Estimates from a network trained on simulations for possibly hypothetical materials

Compound & Symmetry & System & Theory & Result \\
\hline
TeSe & I4/mmm, tetragonal & (211) face & ML-r2SCAN+rVV10 & direction-averaged surface stress (tensile positive) 0.2 N/m \\
ONi2Tl & R-3m, rhombohedral & - & ML-r2SCAN & volume-normalized absorption cross section of a small nanosphere in water (400–700 nm) 17 μm²/μm³ \\
Ce3WO6(GaO3) & P63, hexagonal & - & ML-r2SCAN shifted to the HSE06 gap & limiting efficiency of a 0.5-micrometre-thick solar cell based on the direct absorption spectrum 4 % \\
La4PdNi3 & Pmm2, orthorhombic & - & ML-r2SCAN & Poisson ratio 0.40 \\